Estimated by a model fitted to DFT

Task: estimate the ML-predicted r2SCAN+rVV10 result for a film of Nb3Te4(10-10) on ZnAl2Se4(100) (remark: this method failed a lab check: work of separation).
Answer: work of separation W_sep 0.75 J/m^2

Task: estimate the ML-predicted r2SCAN+rVV10 result for a film of Ti3AlN(100) on LaMg3(100).
Answer: work of separation W_sep 1.77 J/m^2

Task: estimate the ML-predicted r2SCAN+rVV10 result for a film of Hf3AlN(001) on In(001).
Answer: work of separation W_sep 2.17 J/m^2

Q: What does ML-predicted r2SCAN+rVV10 give for a film of Cu(110) on Cu2SnTe3(101)?
A: The work of separation W_sep is 1.89 J/m^2.

Task: estimate the ML-predicted r2SCAN+rVV10 result for a film of Mo2N(001) on SrF2(110) (remark: this method failed a lab check: work of separation).
Answer: work of separation W_sep 0.77 J/m^2

Q: What does ML-predicted r2SCAN+rVV10 give for a film of TiN(100) on cubic CdS(110) (remark: this method failed a lab check: work of separation)?
A: The work of separation W_sep is 0.7 J/m^2.

Q: What does ML-predicted r2SCAN+rVV10 give for Ir(111) on LiF(001) (rock salt structure) (remark: this method failed a lab check: a work of adhesion's change between two substrates)?
A: The work of separation W_sep is 0.47 J/m^2.

Task: estimate the ML-predicted r2SCAN+rVV10 result for a film of MoSi2(001) on ZrRu(111).
Answer: work of separation W_sep 4.83 J/m^2

Q: What does ML-predicted r2SCAN+rVV10 give for a film of PdHg(110) on RbLaO2(0001) (remark: this method failed a lab check: work of separation)?
A: The work of separation W_sep is 0.39 J/m^2.

Q: What does ML-predicted r2SCAN+rVV10 give for P63/mmc Ta2GaC(0001) on Fm-3m Li2Se(111) (remark: this method failed a lab check: work of separation)?
A: The work of separation W_sep is 1 J/m^2.

Task: estimate the ML-predicted r2SCAN+rVV10 result for a film of Os(10-11) on W5Si3(110).
Answer: work of separation W_sep 6.01 J/m^2

Task: estimate the ML-predicted r2SCAN+rVV10 result for a film of LaH2(111) on tetragonal ZrO2(001) (remark: this method failed a lab check: work of separation).
Answer: work of separation W_sep 1.58 J/m^2

Task: estimate the ML-predicted r2SCAN+rVV10 result for the ZrO2(100) (polar orthorhombic hafnia type)/CuAu(101) interface (remark: this method failed a lab check: a work of adhesion's change between two substrates).
Answer: work of separation W_sep 0.92 J/m^2

Q: What does ML-predicted r2SCAN+rVV10 give for P42/mnm CrO2(110) on Imma Zn2SnO4(001) [spinel (100)] (remark: this method failed a lab check: work of separation)?
A: The work of separation W_sep is 1.74 J/m^2.

Q: What does ML-predicted r2SCAN+rVV10 give for a film of Fe3C(010) on Na2Se(110) (remark: this method failed a lab check: work of separation)?
A: The work of separation W_sep is 1.24 J/m^2.

Task: estimate the ML-predicted r2SCAN+rVV10 result for Fm-3m Cu(111) on Fm-3m Cs2GeF6(111) (remark: this method failed a lab check: work of separation).
Answer: work of separation W_sep 0.22 J/m^2

Q: What does ML-predicted r2SCAN+rVV10 give for P4/nmm TaMoN(001) on Cmcm HfSi2(021)?
A: The work of separation W_sep is 1.57 J/m^2.

Q: What does ML-predicted r2SCAN+rVV10 give for Pm-3m YZn(100) on P-3m1 ZrS2(0001) (remark: this method failed a lab check: work of separation)?
A: The work of separation W_sep is 2.39 J/m^2.

Task: estimate the ML-predicted r2SCAN+rVV10 result for a film of CuTe(001) on Zr2InN(0001).
Answer: work of separation W_sep 2.34 J/m^2

Q: What does ML-predicted r2SCAN+rVV10 give for the antifluorite-type Li2O(110)/Sr(001) interface (remark: this method failed a lab check: a work of adhesion's change between two substrates)?
A: The work of separation W_sep is 0.67 J/m^2.

Q: What does ML-predicted r2SCAN+rVV10 give for Pm-3m ScRh3(111) on R-3m Ba2PCl(0001) (remark: this method failed a lab check: work of separation)?
A: The work of separation W_sep is 0.77 J/m^2.

Task: estimate the ML-predicted r2SCAN+rVV10 result for the Co2Si-type Ni2Si(101)/La(001) interface (remark: this method has passed no lab check, and failed one on pairs that react).
Answer: work of separation W_sep 3.18 J/m^2

Task: estimate the ML-predicted r2SCAN+rVV10 result for a film of Cr(110) on SrMg(110).
Answer: work of separation W_sep 2.15 J/m^2

Task: estimate the ML-predicted r2SCAN+rVV10 result for P6/mmm YCu5(0001) on P41212 TeO2(101) (remark: this method failed a lab check: work of separation).
Answer: work of separation W_sep 2.06 J/m^2